Estimated by a model fitted to DFT

Task: estimate the ML-estimated HSE06 result for the 1NN complex of Fe occupying one W site with the Lu-on-W substitution in 2H-WS2.
Answer: complex binding energy for total charge -3 -0.95 eV

Task: estimate the estimated HSE06 result for Na on Zr's site next to Si on Zr's site in HfZrO4 (Pc) (an ordered alloy).
Answer: binding energy (positive if they attract) (Fermi level at mid-gap) 0.78 eV

Q: What does estimated HSE06 give for the As_Hf-N_O complex in ferroelectric orthorhombic HfO2?
A: The binding energy (attraction positive) for As_Hf(-3) + N_O(-1) + 4 e⁻ → As_Hf–N_O(-8) is 0.07 eV.

Task: estimate the estimated HSE06 result for a complex of a nitrogen atom occupying an oxygen site and a scandium atom occupying a gallium site in β-Ga2O3.
Answer: binding energy (positive if they attract) (Fermi level at the host's own trapped hole's level) -0.88 eV

Q: What does surrogate HSE06 give for cadmium substituting for gallium next to molybdenum at a gallium site in zinc-blende GaAs?
A: The binding energy (positive if they attract) (Cd_Ga(-1) + Mo_Ga(+1) → Cd_Ga–Mo_Ga(0)) is 0.35 eV.

Q: What does surrogate HSE06 give for one Ta atom in place of a host In atom adjacent to Ga occupying one In site in bixbyite In2O3?
A: The pair binding energy for a Fermi level at the conduction band's bottom is 0.12 eV.

Q: What does ML-predicted r2SCAN give for substitutional Nb on the Ca sublattice diffusing with a Ca vacancy, q = -2 in CaF2 (Fm-3m) (fluorite-type)?
A: The migration barrier is 2.37 eV.

Task: estimate the surrogate r2SCAN result for vacancy-assisted Cl on Ni sites (with V_Ni) in fcc Ni.
Answer: migration barrier 1.18 eV

Task: estimate the ML-HSE06 result for one Cd atom in place of a host Zn atom directly beside W occupying one Zn site in InGaZnO4 (P2/m) (an ordered alloy).
Answer: stabilization energy of the pair in Cd_Zn(0) + W_Zn(+2) → Cd_Zn–W_Zn(+2) 0.07 eV

Task: estimate the ML-estimated r2SCAN result for the Cu_Al-V_Al pair, q = -5 in Al2O3 (θ-phase).
Answer: hopping barrier for long-range diffusion 2.18 eV

Q: What does ML-estimated HSE06 give for Al at a site normally held by Zn in the first coordination shell of Nb occupying one Zn site in zinc-blende ZnSe?
A: The binding energy in the neutral charge state is 0.55 eV.

Task: estimate the ML-predicted r2SCAN result for ruthenium hopping via vacancies in SiC (F-43m) (3C, on C's site, paired with a vacancy of C, charge 0).
Answer: migration barrier 5.14 eV

Task: estimate the ML-estimated HSE06 result for a C interstitial beside a F_C substitution in diamond.
Answer: Fermi-level-dependent binding energy at the conduction band's bottom 5.14 eV

Task: estimate the ML-estimated HSE06 result for the F_S-Ni_Mo complex in bulk 2H-MoS2.
Answer: pair binding energy for a Fermi level at mid-gap 1.26 eV

Q: What does estimated HSE06 give for the Ge_Si-Pt_Si pair in diamond cubic Si (Fd-3m)?
A: The binding energy with pair and constituents neutral is 0.1 eV.

Q: What does ML-estimated HSE06 give for Ti on B's site next to interstitial H in bulk hexagonal BN?
A: The fixed-charge binding energy (q = +1) is 1.29 eV.

Q: What does ML-HSE06 give for one Lu atom in place of a host Ga atom as a nearest neighbour of one Ga atom in an interstitial position in wurtzite GaN?
A: The charge-neutral pair binding energy is 0.39 eV.

Task: estimate the estimated HSE06 result for a nearest-neighbor pair of a F atom at an interstitial site and substitutional I on the O sublattice in α-quartz SiO2 (P3221).
Answer: binding energy at E_F = the valence band's top 1.63 eV

Task: estimate the estimated HSE06 result for the O vacancy paired with an extra, interstitial Co atom in bixbyite Y2O3 (remark: shallow levels aren't counted).
Answer: position of the +1/0 level above the VBM 4.36 eV

Q: What does ML-estimated HSE06 give for the first-neighbour pair formed by N at an interstitial site and substitutional Be on the Al site in wurtzite AlN?
A: The energy released by the reaction Be_Al(0) + N_i(+1) → Be_Al–N_i(+1) is 2.02 eV.

Task: estimate the surrogate r2SCAN result for P_O with a neighbouring V_O in the -1 charge state in TiO2 (I41/amd) (anatase).
Answer: diffusion barrier 2.76 eV

Task: estimate the estimated HSE06 result for Sr on Zn's site next to interstitial Li in wurtzite ZnO.
Answer: binding energy (positive if they attract) (between neutral defects) 0.09 eV

Task: estimate the surrogate r2SCAN result for F migration by the vacancy mechanism in TiC (Fm-3m) (rock-salt, on C's site, paired with a vacancy of C).
Answer: diffusion barrier 3.31 eV

Task: estimate the surrogate HSE06 result for Ca in place of one Zr atom paired with substitutional W on the Zr sublattice in monoclinic ZrO2 (P21/c).
Answer: association energy for Ca_Zr(-2) + W_Zr(+1) → Ca_Zr–W_Zr(-1) 0.62 eV